Estimated by a model fitted to DFT

- o-hafnia [Pca2_1], substitutional zirconium on the hafnium site adjacent to a vanadium interstitial: ML-HSE06 (remark: shallow levels aren't counted) acceptor ionization energy (-/0) 4.86 eV
- α-Al2O3, In atom occupying an Al site beside Hf substituting for Al: ML-predicted HSE06 (remark: shallow levels aren't counted) +1/-1 level, VBM-referenced 6.41 eV
- 3C-SiC, Si-site N with an adjacent Si vacancy with charge 0: estimated r2SCAN migration barrier 5.9 eV
- cuprite Cu2O, Ge_i [0]: surrogate r2SCAN long-range migration barrier 0.51 eV
- zinc-blende GaP [F-43m], tellurium substituting for phosphorus paired with a beryllium atom at an interstitial site: ML-predicted HSE06 binding energy (positive if they attract) (Te_P(+1) + Be_i(+2) → Te_P–Be_i(+3)) -0.92 eV
- A-type La2O3, nearest-neighbour configuration of an interstitial Cu atom and substitutional Re on the La site: surrogate HSE06 complex binding energy for total charge +1 0.83 eV
- diamond-cubic Ge, diffusion of Ge-site vanadium via Ge vacancies, charge state -2: surrogate r2SCAN meta-GGA migration barrier 1.18 eV
- diamond cubic Si [Fd3̄m, no. 227], pair made of nitrogen at a substitutional site and interstitial vanadium: ML-estimated HSE06 (remark: shallow levels aren't counted) trap depth Ec − Et (+/0) 0.6 eV
- cubic InP [F-43m], first-neighbour pair formed by a single Ga atom replacing P and an extra Be atom between lattice sites: estimated HSE06 (remark: shallow levels aren't counted) transition level above valence band (+1/0) 0.42 eV
- monoclinic ZrO2, F on O's site next to interstitial N: ML-predicted HSE06 binding energy for F_O(+1) + N_i(+3) → F_O–N_i(+4) -0.25 eV
- ZnSe [F-43m], Sb migration by the interstitial mechanism, zinc-blende, charge 0: ML-r2SCAN migration barrier 0.66 eV
- monoclinic Ga2O3, Ta_Ga substitution beside substitutional Ca on the Ga sublattice: estimated HSE06 (remark: shallow levels aren't counted) ε(+2/+1) − E_V 0.21 eV